Estimated by a model fitted to DFT

formula & space group & case & functional & remark & result \\
\hline
monoclinic HfO2 & P21/c & C on Hf's site next to interstitial Cu & ML-HSE06 hybrid DFT & - & binding energy (Fermi level in the middle of the gap, isolated defects minus complex) 1.63 eV \\
α-quartz SiO$_2$ & P3$_2$21 & Li–Na defect pair (Li$_\text{i}$–Na$_\text{Si}$) & ML-predicted HSE06 hybrid DFT & - & binding energy (Na$_\text{Si}^{•}$ + Li$_\text{i}^{•}$ ⇌ (Na$_\text{Si}$–Li$_\text{i}$)$^{••}$, isolated defects minus complex) 0.11 eV \\
ordered Hf$_{0.5}$Zr$_{0.5}$O$_2$ & Pc & Sr–Cd defect pair (SrHf–CdHf), ordered alloy phase & ML-estimated HSE06 hybrid DFT & shallow levels aren't counted & (2-/4-) CTL above the VBM 1.83 eV \\
tetragonal SnO & - & Ti–S defect pair (TiSn–SO) & ML-estimated HSE06 hybrid DFT & - & binding energy (S$_\text{O}^{×}$ + Ti$_\text{Sn}^{×}$ ⇌ (S$_\text{O}$–Ti$_\text{Sn}$)$^{×}$, isolated defects minus complex) 0.03 eV \\
wurtzite AlN & - & Zn–As defect pair (ZnAl–AsN) & estimated HSE06 hybrid DFT & - & binding energy (Fermi level in the middle of the gap, isolated defects minus complex) 0.24 eV \\
baddeleyite (ZrO$_2$) & - & P–K defect pair (PO–KZr) & estimated HSE06 hybrid DFT & - & binding energy (Fermi level in the middle of the gap, isolated defects minus complex) 2.84 eV \\
antiferrodistortive TiSrO$_3$ & - & Y–Ca defect pair (YTi–CaTi) & ML-estimated HSE06 hybrid DFT & - & binding energy (Ca$_\text{Ti}^{×}$ + Y$_\text{Ti}$′ + h⁺ ⇌ (Ca$_\text{Ti}$–Y$_\text{Ti}$)$^{×}$, isolated defects minus complex) 0.19 eV \\
α-quartz GeO2 & P3121 & B on Ge's site next to Te on O's site & ML-estimated HSE06 hybrid DFT & shallow levels aren't counted & (4+/3+) CTL above the VBM 0.36 eV \\
anatase TiO$_2$ & - & diffusion of interstitial W, +3 charge state & ML-estimated r2SCAN meta-GGA & - & migration barrier 1.87 eV \\
cubic In$_2$O$_3$ & - & Ca–Al defect pair (CaIn–AlIn) & estimated HSE06 hybrid DFT & - & binding energy (Fermi level at the conduction band minimum, isolated defects minus complex) 0.06 eV \\
BeO & P63mc & Ti migration by the vacancy mechanism, wurtzite, on Be's site, paired with a vacancy of Be, charge -2 & estimated r2SCAN meta-GGA & - & migration barrier 2.42 eV \\
alpha-Ge & - & complex of a vanadium interstitial and Te at a substitutional site & ML-HSE06 hybrid DFT & - & binding energy (neutral pair from neutral constituents, isolated defects minus complex) 0.64 eV \\
zinc-blende Si$_{0.5}$Ge$_{0.5}$ & F-43m & Sn–Au defect pair (SnGe–AuSi), ordered alloy phase & ML-HSE06 hybrid DFT & - & binding energy (Au$_\text{Si}^{×}$ + Sn$_\text{Ge}^{×}$ ⇌ (Au$_\text{Si}$–Sn$_\text{Ge}$)$^{×}$, isolated defects minus complex) 0.2 eV \\
β-Ga$_2$O$_3$ & C2/m & O–Ge defect pair (OGa–GeGa) & estimated HSE06 hybrid DFT & - & binding energy (Ge$_\text{Ga}^{•}$ + O$_\text{Ga}^{•}$ ⇌ (Ge$_\text{Ga}$–O$_\text{Ga}$)$^{••}$, isolated defects minus complex) -0.03 eV \\
rhombohedral AlLaO$_3$ & - & Hf–Ca defect pair (HfLa–CaLa) & estimated HSE06 hybrid DFT & - & binding energy (Ca$_\text{La}^{×}$ + Hf$_\text{La}^{•}$ ⇌ (Ca$_\text{La}$–Hf$_\text{La}$)$^{•}$, isolated defects minus complex) 0.19 eV \\
zincite (ZnO) & - & vacancy–C defect pair (VZn–CO) & ML-estimated HSE06 hybrid DFT & - & binding energy (Fermi level at the conduction band minimum, isolated defects minus complex) -0.1 eV \\